melt-quenched amorphous B–C–N–H (14 at.% B, 63 at.% C, 18 at.% N and 5 at.% H, density 2.238 g/cm³) by ML-r2SCAN+rVV10 (remark: a learned potential made the glass) → formation energy 0.1 eV/atom
triclinic AlRuSi in P-1 by ML-r2SCAN → plasma frequency 1.8 eV
Pm-3m MgAg(110) on I41/amd Mo2N(100) by ML-r2SCAN+rVV10 (remark: this method failed a lab check) → work of separation 2.3 J/m²
hexagonal Mo2ZnO3 in P6_3/mmc by ML-r2SCAN → shear modulus 62 GPa
orthorhombic Bi3TePd5 in Cmc2_1 by ML-r2SCAN+rVV10 → shear modulus 24 GPa
orthorhombic ZnEr2Ge3 in Pnma by ML-r2SCAN → plasma frequency 2.0 eV
rhombohedral Sb (elemental antimony) in R-3m, Cr at infinite dilution by ML-r2SCAN+rVV10 → heat of solution from its element 1.0 eV
monoclinic CuBa5O6 in C2/m by ML-r2SCAN and HSE06 → static dielectric constant 33
monoclinic HfCe2CaBa2P6 in P2_1/m, (010) face by ML-r2SCAN+rVV10 → ionization potential 3.7 eV
trigonal Mg5PoSe4 in P31m by ML-HSE06 → shear modulus 16 GPa
rhombohedral NbTiN2 in R-3m, Nb/Ti site exchange, charge: 0 by ML-r2SCAN → energy to exchange two nearby atoms -0.1 eV
YIn–InGaP2 (001) interface by ML-r2SCAN → interface energy -1.0 J/m²
amorphous W44Pb25Se18Mg13 oxide by ML-r2SCAN+rVV10 (remark: a learned potential made the glass) → formation energy -2.1 eV/atom
CsKBe2SbAs in P3m1 by ML-r2SCAN+rVV10 → formation energy -0.4 eV/atom
CaAl2 on GaN(0001) by ML-r2SCAN with HSE06 band edges (remark: this method failed a lab check) → electron barrier 0.5 eV
Fr2CsEuCl6 in Fm-3m by ML-r2SCAN+rVV10 → hole mass 4 m_e
RhO2–Si (111) interface, with interfacial In by ML-r2SCAN with HSE06 band edges (remark: this method failed a lab check) → electron barrier 0.6 eV
R3m Ga3PO7 (11-20)/I4/mcm TiSb2 (101) stack by ML-r2SCAN+rVV10 (remark: this method failed a lab check) → work of separation 1.9 J/m²
Co2Si–Si (111) interface, with interfacial C by ML-r2SCAN with HSE06 band edges (remark: this method failed a lab check) → electron barrier 0.6 eV
monoclinic Fe4Sc2O9 in C2/m, (100) face by ML-r2SCAN → surface energy 1.1 J/m2
monoclinic Be3K4O5 in C2/c by ML-r2SCAN → electron effective mass 0.5 m_e
a-Ti0.6Y0.4O1.8/Ge gate stack by ML-r2SCAN with hybrid band edges (remark: a learned potential made the glass; this method failed a lab check) → electron barrier 1.7 eV
tetragonal TiO2 (titanium(IV) oxide) in I4_1/amd, Sc at an interstitial site by an ML model of the study of a defect (r2SCAN, against HSE06's band edges) (remark: further charges may be stable) → defect's formation energy in mid-gap, under the growth that favours it -2.6 eV
a-Bi27Si8Ti30Zr35 by ML-r2SCAN (remark: a learned potential made the glass) → density 7.5 g/cm³
RuAl (110)/single-layer HfSe2 by ML-r2SCAN+rVV10 with HSE06 band edges (remark: this method failed a lab check) → electron barrier 0.3 eV
triclinic ZrSi15C8N32 in P1 by ML-r2SCAN → bulk modulus 70 GPa
β-(La0.375Lu0.625)2O3/β-(Al0.625Ga0.375)2O3 heterojunction, strained to β-AlGaO3 (001) by an ML model of a dielectric-dependent hybrid with spin–orbit coupling (remark: this method failed a lab check) → electron barrier from the first layer into the second -0.8 eV
Immm CsO (010) covered by P6_3/mmc MoS2 (0001) by ML-r2SCAN+rVV10 with HSE06 band edges → valence offset (film less substrate) -0.4 eV
Ga2Al2As2O9 in Pbam, Si on Ga's site by ML-HSE06 (remark: further charges may be stable) → transition level above valence band (+1/0) 3.6 eV
cubic B4Sb3As in P-43m by ML-r2SCAN+rVV10 → mean linear thermal expansion at 300 K 5 ppm/K
Be (0001) deposited on PbWO4 (001) by ML-r2SCAN+rVV10 with HSE06 band edges → electron barrier 1.4 eV
CaCu4Rh in F-43m by ML-r2SCAN → estimated band gap 0.0 eV